Rough figures, taken from calculations and perturbed at random

Calculations on C on O's site next to Mo on In's site in bixbyite In2O3 [Ia-3] with approximate HSE06 (remark: a level of C_O–Mo_In may be missing) yield a pairing energy (Fermi energy at the conduction band edge, > 0 is attractive) of 1.7 eV.